At the ML-DD-r²SCANH with spin-orbit coupling level, La2(P2H6)F8·2H2O (P-1) shows a predicted band gap of 8.12 eV. According to ML-DFT-HSE06, WCrBi4O12 (C2) has a predicted band gap of 2.95 eV. According to ML-DD-r²SCANH with spin-orbit coupling, FeZn2SrO5 (P-1) has a predicted band gap of 2.56 eV. According to ML-DD-r²SCANH with spin-orbit coupling, Ba2BiTe2AsPt (P213) has a predicted band gap of 1.02 eV. According to ML-DFT-HSE06, Al2Mn13O16 (R-3m) has a predicted band gap of 2.62 eV. At the ML-DFT-HSE06 level, Ba2GeSiP4 (Fddd) shows a predicted band gap of 1.22 eV. At the ML-DFT-HSE06 level, CrAl2Mn6F18 (P-1) shows a predicted band gap of 3.46 eV. At the ML-DFT-HSE06 level, Mo2O5Cl2 (Cmc21) shows a predicted band gap of 3.08 eV.